1. MgV2O6 in C2/m: ML-r2SCAN+U+rVV10 B0 76 GPa
2. SrMgBe4As4 in P-3m1: ML-DFT-r2SCAN B0 73 GPa